formula & symmetry & system & theory & remark & result \\
\hline
monoclinic LaTaO₄ & P2₁/c, No. 14 & Hᵢ defect & an ML model of the study of a defect (r2SCAN, against HSE06's band edges) & further charges may be stable & mid-gap defect formation energy in the most favourable chemical-potential limit 0.1 eV \\
Pd3P2S8 & P-3m1 & V on Pd's site, in the growth that favours it most & ML-r2SCAN+rVV10 with HSE06 band edges & further charges may be stable & defect formation energy with EF halfway between the VBM and CBM 1.4 eV \\
tetragonal CuGaS₂ & I4̄2d, No. 122 & V(S) defect, growth conditions giving the lowest defect formation energy & ML-r2SCAN with HSE06 band edges & further charges may be stable & defect formation energy with EF halfway between the VBM and CBM 1.6 eV \\
MgNb2O6 & Pbcn & N on O's site, in the growth that favours it most & ML-r2SCAN with HSE06 band edges & further charges may be stable & defect formation energy with EF halfway between the VBM and CBM 2.1 eV \\
xenotime TbPO₄ & - & Oᵢ defect, growth conditions giving the lowest defect formation energy & ML-r2SCAN with HSE06 band edges & further charges may be stable & defect formation energy with EF halfway between the VBM and CBM 3.2 eV \\
HgS & F-43m & Sb on S's site, in the growth that favours it most & ML-r2SCAN+rVV10 with HSE06 band edges & further charges may be stable & defect formation energy with EF halfway between the VBM and CBM 1.1 eV \\
PbSe & Fm-3m & interstitial Mg & an ML model of the study of a defect (r2SCAN+rVV10, against HSE06's band edges) & further charges may be stable & mid-gap defect formation energy in the most favourable chemical-potential limit 1.1 eV \\
rhombohedral Zn₄Se₃S & R3m, No. 160 & N(Se) defect, growth conditions giving the lowest defect formation energy & ML-r2SCAN with HSE06 band edges & further charges may be stable & defect formation energy with EF halfway between the VBM and CBM 1.5 eV \\
rhombohedral HgCdSeS & R3m, No. 160 & Li(Cd) defect, growth conditions giving the lowest defect formation energy & ML-r2SCAN+rVV10 with HSE06 band edges & further charges may be stable & defect formation energy with EF halfway between the VBM and CBM 0.4 eV \\
monoclinic Ge₅Pd₂S₉ & P2₁, No. 4 & S(Ge) defect, growth conditions giving the lowest defect formation energy & ML-r2SCAN+rVV10 with HSE06 band edges & further charges may be stable & defect formation energy with EF halfway between the VBM and CBM 2.4 eV \\
hexagonal ZnO & P6₃mc, No. 186 & Al(Zn) defect, growth conditions giving the lowest defect formation energy & ML-r2SCAN with HSE06 band edges & further charges may be stable & defect formation energy with EF halfway between the VBM and CBM -1.2 eV \\
tetragonal Ga₄Sb₃As & I4̄2m, No. 121 & Ce(Ga) defect, growth conditions giving the lowest defect formation energy & ML-r2SCAN+rVV10 with HSE06 band edges & further charges may be stable & defect formation energy with EF halfway between the VBM and CBM 2.7 eV \\